Estimates for ideal, clean interfaces

ML-r²SCAN+rVV10 gives an Ag(001) coating on 4H-structured SiC(11−20) (remark: this method failed its lab check) a work of separation of 1.89 J/m².

ML-r²SCAN+rVV10 gives RbLuSe<sub>2</sub>(10-14) on a Mg<sub>3</sub>P<sub>2</sub>O<sub>8</sub>(011) substrate a work of separation of 0.65 J/m².

ML-r²SCAN+rVV10 predicts that VRh<sub>3</sub>(111) on a Nb(110) substrate has a work of separation of 5.06 J/m².

ML-r²SCAN+rVV10 gives RuSe<sub>2</sub>(100) on a TiS<sub>2</sub>(0001) substrate a work of separation of 0.37 J/m².

ML-r²SCAN+rVV10 gives Ta<sub>2</sub>GaC(0001) on a TaB<sub>2</sub>(10-11) substrate a work of separation of 4.74 J/m².

ML-r²SCAN+rVV10 predicts that Fm-3m Li2Se(111) on R3m InSe(0001) has a work of separation of 0.34 J/m².

ML-r²SCAN+rVV10 predicts that CuAu<sub>3</sub>(100) on a NdPt<sub>2</sub>(111) substrate has a work of separation of 3.08 J/m².

ML-r²SCAN+rVV10 gives tetragonal MoO<sub>2</sub>(101) on a KInTe<sub>2</sub>(211) substrate (remark: this method failed a lab check: work of separation) a work of separation of 0.86 J/m².

ML-r²SCAN+rVV10 predicts that bcc W(110) on a MoB(001) substrate has a work of separation of 6.01 J/m².

ML-r²SCAN+rVV10 predicts that R-3m Bi(01-12) on I4/mmm MoSi2(101) has a work of separation of 1.52 J/m².

ML-r²SCAN+rVV10 gives PdCoO<sub>2</sub>(0001) on a Nb<sub>5</sub>Ge<sub>3</sub>(110) substrate a work of separation of 5.5 J/m².

ML-r²SCAN+rVV10 gives Pt<sub>2</sub>Ge<sub>3</sub>(201) on a TaGe<sub>2</sub>(10-10) substrate a work of separation of 2.6 J/m².

ML-r²SCAN+rVV10 gives an Y(0001) coating on N-terminated ε-TaN-structured TaN(11−21) (remark: this method has passed no lab check, and failed one on pairs that react) a work of separation of 3.8 J/m².

ML-r²SCAN+rVV10 predicts that Ir<sub>4</sub>Si<sub>5</sub>(100) on an Y<sub>4</sub>C<sub>5</sub>(100) substrate has a work of separation of 2.49 J/m².

ML-r²SCAN+rVV10 predicts that NdHg(110) on a LiGa(111) substrate has a work of separation of 1.41 J/m².

ML-r²SCAN+rVV10 gives Ba<sub>3</sub>Nb<sub>2</sub>O<sub>8</sub>(01-12) on a CuGaS<sub>2</sub>(101) substrate a work of separation of 0.9 J/m².

ML-r²SCAN+rVV10 gives P6/mmm AlB2(10-11) on Cmc21 BaZnF4(010) (remark: this method failed a lab check: work of separation) a work of separation of 0.81 J/m².

ML-r²SCAN+rVV10 gives TiRu(110) on a TcP<sub>3</sub>(100) substrate (remark: this method failed a lab check: work of separation) a work of separation of 3.53 J/m².

ML-r²SCAN+rVV10 gives an Ag(001) coating on rutile-structured GeO<sub>2</sub>(110) (remark: this method failed a lab check: a work of adhesion's change between two substrates) a work of separation of 1.09 J/m².

ML-r²SCAN+rVV10 gives a NiAl(110) coating on TiAl-terminated Ti<sub>3</sub>AlC(001) (remark: this method has passed no lab check, and failed one on pairs that react) a work of separation of 3.03 J/m².

ML-r²SCAN+rVV10 predicts that R-3c Al2O3(01-12) on Pbcn MgNb2O6(010) has a work of separation of 2.55 J/m².

ML-r²SCAN+rVV10 predicts that I4/mmm VNi3(001) on Fm-3m Co2MnSn(110) has a work of separation of 4.57 J/m².

ML-r²SCAN+rVV10 gives Bi<sub>12</sub>SiO<sub>20</sub>(100) on a GeAsSe(001) substrate a work of separation of 0.39 J/m².

ML-r²SCAN+rVV10 gives a Re(0001) coating on diamond-structured C(111) (remark: this method failed its lab check) a work of separation of 2.68 J/m².